Estimated by a model fitted to DFT

α-Al2O3 (R-3c), Ta at an Al site beside a Sn atom occupying an Al site by ML-HSE06 (remark: shallow levels aren't counted) → +2/+1 transition level relative to the CBM (downward) 3.7 eV